# Properties predicted by machine learning for real and hypothetical materials (not calculations)

[ML-r2SCAN] K2Zn3S4 [Ibam]: optical dielectric constant = 4.2
[ML-r2SCAN] BaSr3O4 [Cmmm]: optical dielectric constant = 3.6
[ML-r2SCAN] SrB4O7 [Pmn21]: ion-clamped dielectric constant (r²SCAN) = 3.0
[ML-r2SCAN] Ca2HfO4 [P1]: optical dielectric constant = 3.7
[ML-r2SCAN] KMgF3 [Pm-3m]: optical dielectric constant = 2.0
[ML-r2SCAN] SmNbS4 [C2/c]: ion-clamped dielectric constant (r²SCAN) = 8
[ML-r2SCAN+U and HSE06] Ni3(PO4)2 [Cmce]: optical dielectric constant = 3.4
[ML-r2SCAN] Zn10Cd3Se5S8 [Cm]: ion-clamped dielectric constant (r²SCAN) = 5.9